Machine-learning estimates, not calculations

Task: estimate the estimated HSE06 result for the Sr_Al-F_i complex in α-Al2O3 in R-3c (remark: shallow levels aren't counted).
Answer: transition level for 0/-1 relative to the VBM 1.58 eV

Task: estimate the estimated HSE06 result for the first-neighbour pair formed by substitutional I on the O site and the Cd-on-Hf substitution in monoclinic HfO2 (remark: shallow levels aren't counted).
Answer: (+5/+3) level measured from the valence band maximum 0.45 eV

Q: What does ML-estimated HSE06 give for the As_Si-Zr_C complex in 4H-SiC in P63mc?
A: The pair binding energy (As_Si(+1) + Zr_C(+2) → As_Si–Zr_C(+3)) is -0.23 eV.

Q: What does estimated HSE06 give for the As_O-F_i complex in α-quartz SiO2?
A: The binding energy of the neutral pair is 3.69 eV.

Task: estimate the ML-estimated HSE06 result for a complex of Br at a N site and a Si atom occupying an Al site in 2H-AlN (remark: shallow levels aren't counted).
Answer: +1/0 thermodynamic level (from VBM) 5.16 eV

Task: estimate the ML-estimated r2SCAN result for migration of interstitial Te in ZrO2 in P42/nmc (tetragonal, charge 0).
Answer: kinetic barrier to long-range diffusion 1.04 eV